Approximate values from a learned model for materials that may not exist

Task: estimate the ML-r2SCAN meta-GGA result for Mn2 Si1 (Cmmm).
Answer: mean linear CTE at 300 K 14.1 ppm/°C

Q: What does ML-r2SCAN+rVV10 give for the In1 Li1 Te1(0001) surface (R-3m) (from the bulk band edges)?
A: The VBM depth below vacuum is 3.51 eV.